Estimated by a model fitted to DFT

surrogate r²SCAN+rVV10 run on C2/m Pt3Si(11-1) on Pm-3m BaMoO3(100) finished: work of separation (WoS) = 1.8 J/m²
surrogate r²SCAN+rVV10 run on zirconium silicate (100) on top of manganese(II) oxide (100) finished: work of separation (WoS) = 1.1 J/m²
surrogate r²SCAN+rVV10 run on Pbam Pb3O4(100) on Fm-3m Cs2PtCl6(110) finished: work of separation (WoS) = 0.3 J/m²
surrogate r²SCAN+rVV10 run on K₃OI(110) on top of holmium oxide (110) finished: work of separation (WoS) = 0.5 J/m²
surrogate r²SCAN+rVV10 run on CoPt(100) on top of scandium tantalate (110) (remark: this method failed a lab check: work of separation) finished: work of separation (WoS) = 1.6 J/m²
surrogate r²SCAN+rVV10 run on Al(111) on TiO2(101) (anatase structure) (remark: this method failed a lab check: a work of adhesion's change between two substrates) finished: interfacial cleavage energy = 1 J/m²
surrogate r²SCAN+rVV10 run on thulium(0001) on top of bcc tungsten(100) finished: work of separation (WoS) = 3.9 J/m²
surrogate r²SCAN+rVV10 run on niobium phosphide (001) on top of TiAlN₂(001) [rock salt (100)] finished: work of separation (WoS) = 3 J/m²